These calculated values have been blurred a little, so none is exact

## diamond-cubic Ge, S_Ge–P_Ge complex
approximate HSE06 results
remark: at or just beyond a band edge in HSE06
transition level above valence band (+1/-1): 0.78 eV

## 4H-SiC [P63mc], O_i–Mg_Si complex
approximate HSE06 results
transition level above valence band (+1/0): 0.16 eV

## zircon-type HfSiO4, Y_Hf–La_Hf complex
approximate HSE06 results
transition level above valence band (-1/-2): 0.48 eV

## low quartz (SiO2), Cu_i–Zr_Si complex
approximate HSE06 results
remark: the host may rearrange around Zr_Si–Cu_i(-1)
transition level above valence band (+1/-1): 5.16 eV

## HfZrO4 [Pc], Sr_Hf–La_Hf complex, an ordered alloy
approximate HSE06 results
remark: the host may rearrange around La_Hf–Sr_Hf(-1)
transition level above valence band (0/-1): 0.96 eV

## polar orthorhombic HfO2 [Pca21], Ti_Hf–Si_Hf complex
approximate HSE06 results
remark: the host may rearrange around Si_Hf–Ti_Hf(+2)
transition level above valence band (+2/+1): 0.04 eV

## beta-Ga2O3 [C2/m], Si_Ga–Be_Ga complex
approximate HSE06 results
transition level above valence band (+1/0): 0.73 eV

## hexagonal La2O3 [P-3m1], H_i–Si_La complex
approximate HSE06 results
transition level above valence band (0/-2): 4.74 eV

## cubic InP [F-43m], V_In
approximate HSE06 results
remark: v_In(0) can rearrange into a lower defect; the host may rearrange around v_In(0); v_In can rearrange into a lower defect
transition level above valence band (0/-1): 0.64 eV

## hexagonal GaN, P_N–C_N complex
approximate HSE06 results
transition level above valence band (0/-1): 0.96 eV

## antiferrodistortive SrTiO3, Fe_Ti
approximate HSE06 results
remark: sensitive to the host's soft mode; the perfect host can distort, which the reference lacks
transition level above valence band (+1/-1): 1.16 eV

## alpha-Al2O3, Si_Al–C_Al complex
approximate HSE06 results
transition level above valence band (+3/+2): 0.63 eV

## α-SnO, K_Sn–In_Sn complex
approximate HSE06 results
transition level above valence band (0/-2): 0.59 eV

## wurtzite AlN [P63mc], Ti_Al–Hf_Al complex
approximate HSE06 results
transition level above valence band (+2/+1): 3.08 eV

## wurtzite ZnO [P63mc], V_Zn–In_Zn complex
approximate HSE06 results
transition level above valence band (+1/0): 0.39 eV

## monoclinic ZrO2 [P21/c], Ti on Zr's site next to Y on Zr's site
approximate HSE06 results
transition level above valence band (-1/-2): 4.45 eV

## 2H-MoS2 [P63/mmc], O on S's site next to Ti on Mo's site
approximate HSE06 results
transition level above valence band (-1/-2): 0.93 eV

## diamond cubic Si [Fd-3m], H_i–Pt_Si complex
approximate HSE06 results
remark: at or just beyond a band edge in HSE06
transition level above valence band (-1/-2): 1.6 eV

## sinoite (Si2N2O), P_Si–B_Si complex
approximate HSE06 results
transition level above valence band (0/-2): 5.62 eV

## cubic GaAs, O_As–Ga_As complex
approximate HSE06 results
remark: the host may rearrange around Ga_As–O_As(-3); at or just beyond a band edge in HSE06
transition level above valence band (-1/-3): 1.42 eV

## C [Fd-3m], Ge on C's site next to N on C's site
approximate HSE06 results
transition level above valence band (+1/0): 3.82 eV

## β-Si3N4, V_N–C_N complex
approximate HSE06 results
remark: C_N–v_N(-4) may not be converged; at or just beyond a band edge in HSE06
transition level above valence band (-3/-4): 5.99 eV

## cubic Y2O3 [Ia-3], Si on Y's site
approximate HSE06 results
transition level above valence band (+2/+1): 0.73 eV

## bixbyite In2O3 [Ia-3], W on In's site
approximate HSE06 results
remark: at or just beyond a band edge in HSE06
transition level above valence band (+3/+2): 3.32 eV